Learned estimates of DFT results for real and hypothetical materials (not first-principles results)

crystal; symmetry; case; theory; remark; (+1/0) CTL above the VBM [eV]
triclinic silver dimolybdate; -; Sr(Ag); ML-hybrid DFT (HSE06); further charges may be stable; 2.57
HfO2; P42/mnm; interstitial Hf; ML-hybrid DFT (HSE06); further charges may be stable; 4.88
fluorite calcium fluoride; -; Y(Ca); ML-r2SCAN with HSE06 band edges; further charges may be stable; 8.31
Y₂Se₃ (yttrium(III) selenide); C2/m, No. 12; Yᵢ; ML-r2SCAN with HSE06 band edges; further charges may be stable; 1.97
RbCaF3; Pnma; F vacancy; ML-r2SCAN with HSE06 band edges; further charges may be stable; 6.92
KLuPo₂; P6₃/mmc, No. 194; Poᵢ; ML-hybrid DFT (HSE06); further charges may be stable; 0.14
Dy₃CrS₆; Pnnm, No. 58; substitutional vanadium on the Cr site; ML-DD-RSH-CAM; "further charges may be stable; 4f levels left out"; 0.14
YInSe₂; P2₁/c, No. 14; Inᵢ; ML-hybrid DFT (HSE06); further charges may be stable; 0.87